Rough figures, taken from calculations and perturbed at random.

Q: What is the approximate r2SCAN (Ansatz, unrelaxed, k points: 4) electron SBH shift for Al substituting for Ge in plane 1 at the interface of amorphous Ti₀.₅₀(Si,Ge)0.50 on Si₀.₅Ge₀.₅ (site 2, with 3 Ti, 2 Ge and 1 Si neighbors, sample 10)? A: 0.08 eV.
As for Se for Si in plane 1 (site 1, with 4 Si as neighbours) at a contact of amorphous Ni0.50Si0.50 on Si, sample 3, the electron SBH shift with approximate r2SCAN (VASP, unrelaxed) comes out at -0.9 eV.
We report the approximate HSE06 + spin-orbit coupling electron SBH shift for sample 13 of Si₀.₅Ge₀.₅ contacted by amorphous Ti₀.₅₀(Si,Ge)0.50 with the Si atom at site 1 of plane 2 (adjacent to 1 Ge and 3 Si) replaced by Sn as -0.06 eV.
In the approximate r2SCAN (VASP, relaxed, k points: 4) description of interstitial C in an amorphous Ti₀.₅₀(Si,Ge)0.50 contact film on Si₀.₅Ge₀.₅ (site 3, 1 Ti and 2 Ge neighbors, sample 4), the electron SBH shift is -0.13 eV.
Property: electron SBH shift; system: P substituting for Si in plane 2 (site 1, 4 Si neighbors) at the a-Ti₀.₃₃Si₀.₆₇/Si interface, sample 3; approximate HSE06 + spin-orbit coupling value: -0.4 eV.
Evaluating the electron SBH shift for the Sn_Si defect at film site 11 of Si/a-Ti₀.₆₂Si₀.₃₈ interface sample 2 (coordination environment: 6 Ti, 2 Si) with approximate HSE06 + spin-orbit coupling gives about -0.1 eV.
Approximate r2SCAN (VASP, relaxed, k points: 6) predicts the electron SBH shift for the Ga-for-Ge substitution at plane 5, site 3 (3 Ge + 1 Si coordination) in a-Ti₀.₅₀(Si,Ge)0.50-on-Si₀.₅Ge₀.₅ contact sample 9 to be 0.85 eV.
For the electron SBH shift of Ga_i in the a-Ti₀.₅₀Si₀.₅₀ layer of a contact to Si (site 2, coordination 2 Ti + 5 Si, sample 25), approximate r2SCAN (VASP, relaxed) yields about 0.11 eV.
The approximate r2SCAN (VASP, relaxed) electron SBH shift for substitutional B on Si site 8 of plane 4, with 4 Si nearest neighbors, in wide sample 7 of an amorphous Ti₀.₅₀Si₀.₅₀ contact to Si is 0.4 eV.
Based on approximate r2SCAN (Ansatz, on VASP's structure), the electron SBH shift for P substituting for Si in plane 2 (site 1, 4 Si neighbors) at the a-Ni₀.₅₀Si₀.₅₀/Si interface, sample 3 is estimated at -0.53 eV.
If approximate HSE06 + spin-orbit coupling is used for As substituting for Ge in plane 2 (site 2, 4 Ge neighbors) at the a-Ti₀.₅₀Ge₀.₅₀/Ge interface, sample 1, the resulting electron SBH shift is about -0.19 eV.
This section concerns sample 9 of Si₀.₅Ge₀.₅ contacted by amorphous Ti₀.₅₀(Si,Ge)0.50 with the Si atom at site 1 of plane 2 (adjacent to 2 Ge and 2 Si) replaced by Ga, whose electron SBH shift in approximate r2SCAN (VASP, relaxed) is 0.47 eV.
Next is the B_Si defect with 1 Ti and 4 Si in its coordination shell at site 5 in plane 1 of the Si/a-Ti₀.₅₀Si₀.₅₀ junction (wide sample 6), where approximate r2SCAN (VASP, relaxed) puts the electron SBH shift at about 0.23 eV.
Checked the approximate r2SCAN (VASP, relaxed, force limit: 0.01) electron SBH shift for S_Ge at the a-Ti₀.₅₀Ge₀.₅₀/Ge contact (sample 3, plane 1, site 4, neighbours: 2 Ti, 3 Ge) and got -0.30 eV.
Density functional theory with approximate r2SCAN (VASP, relaxed) puts the electron SBH shift for As substituting for Si in plane 2 (site 1, 4 Si neighbors) at the a-Ni₀.₅₀Si₀.₅₀/Si interface, sample 3 at -0.60 eV.
The entry for B for Si in plane 5 (site 1, with 4 Si as neighbours) at a contact of amorphous Ti0.50Si0.50 on Si, sample 5 records the approximate r2SCAN (VASP, relaxed) electron SBH shift as about 1.00 eV.
The predicted electron SBH shift for the P impurity with 3 titanium and 6 silicon neighbours in a cavity of the amorphous Ti₀.₅₀Si₀.₅₀ overlayer contacting the Si substrate (site 1 of wide sample 1), using approximate r2SCAN (VASP, relaxed), is about -0.07 eV.
Modelling the P-for-Ge substitution at plane 4, site 3 (1 Ge + 3 Si coordination) in a-Ti₀.₅₀(Si,Ge)0.50-on-Si₀.₅Ge₀.₅ contact sample 6 with approximate r2SCAN (VASP, relaxed), one finds that the electron SBH shift is -0.65 eV.
